Formula, Space group, Theory, Result
Mg2RuSi, P63/mmc, ML-r2SCAN meta-GGA, ħω_p 5.24 eV
Pa3Pb2S2, R-3m, ML-r2SCAN meta-GGA, ħω_p 1.82 eV
Sc₇Cu₂Te₂, "Imm2, #44", ML-r2SCAN meta-GGA, ħω_p 2.03 eV
Ca₈Cu₂Au₂C₅N₅, "P4/n, #85", ML-r2SCAN meta-GGA, ħω_p 2.02 eV
La₆MnGe₂, "P6̄2m, #189", ML-r2SCAN meta-GGA, ħω_p 1.65 eV
LaCo6Si4, P-6m2, "ML-r2SCAN, from the Fermi surface", direction-averaged plasma frequency 2.16 eV
PdPt2C, P63/mmc, ML-r2SCAN meta-GGA, ħω_p 5.53 eV
H₂Sc₃Sb₃, "P6₃/mcm, #193", "ML-r2SCAN, from the Fermi surface", direction-averaged plasma frequency 2.53 eV
Ta4CuGe, I422, ML-r2SCAN meta-GGA, ħω_p 3.51 eV
ScZrRuGa, "P4mm, #99", ML-r2SCAN meta-GGA, ħω_p 2.82 eV
Ga₈RhCuPd₂, "P2/m, #10", ML-r2SCAN meta-GGA, ħω_p 5.54 eV
Hf₄TiCu, "P4/mmm, #123", ML-r2SCAN meta-GGA, ħω_p 3.06 eV
YAuB, "P4/mbm, #127", ML-r2SCAN meta-GGA, ħω_p 4.52 eV
Ca₈Mg₄Ir₆Au₇, "P4/mmm, #123", ML-r2SCAN meta-GGA, ħω_p 3.27 eV
CaNi2Al8, Pbam, ML-r2SCAN meta-GGA, ħω_p 3.53 eV
V₂Ru₃Pd₃, "Pmmm, #47", ML-r2SCAN meta-GGA, ħω_p 4.76 eV
Ni₂AgTe₃, "P3̄m1, #164", ML-r2SCAN meta-GGA, ħω_p 2.37 eV
NiAuSb4, P21/c, "ML-r2SCAN, from the Fermi surface", direction-averaged plasma frequency 4.05 eV
Ba₄In₅Zn₃, "Pmm2, #25", ML-r2SCAN meta-GGA, ħω_p 2.77 eV
Ca₁₃Cr₁₄O, "C2/m, #12", ML-r2SCAN meta-GGA, ħω_p 1.48 eV
Ba₆In₃Hg₈Rh₃Pb, "P4, #75", ML-r2SCAN meta-GGA, ħω_p 2.36 eV
Y₃Mg₃Ir₂Al, "P6₃/mmc, #194", ML-r2SCAN meta-GGA, ħω_p 3.06 eV
La₂Zn, "I4/mmm, #139", ML-r2SCAN meta-GGA, Drude plasma frequency calculated with r2SCAN 3.78 eV
TaTe₃, "Cmcm, #63", ML-r2SCAN+rVV10, ħω_p 3.25 eV
MgAg₂Al, "P4mm, #99", ML-r2SCAN meta-GGA, ħω_p 7.02 eV
YAu3, I4/mmm, ML-r2SCAN meta-GGA, ħω_p 5.35 eV
Ba₃Pd₄Zn₂, "C2/m, #12", ML-r2SCAN meta-GGA, ħω_p 3.30 eV
ScCr₂In₂, "P4/mbm, #127", ML-r2SCAN meta-GGA, ħω_p 2.54 eV
B₂AuC, "P6₃/mmc, #194", ML-r2SCAN meta-GGA, Drude plasma frequency calculated with r2SCAN 5.44 eV
LaIrSiGa, "P4/nmm, #129", ML-r2SCAN meta-GGA, ħω_p 4.24 eV
Hf₆MoZn₅, "Cmmm, #65", ML-r2SCAN meta-GGA, ħω_p 2.61 eV
PtIn₂Au, "Pm3̄m, #221", ML-r2SCAN meta-GGA, ħω_p 7.81 eV